Estimated by a model fitted to DFT

Calculations on BaCl₂(100) grown on CdO(100) with surrogate r2SCAN+rVV10 yield a work of separation (WoS) of 0.44 J/m².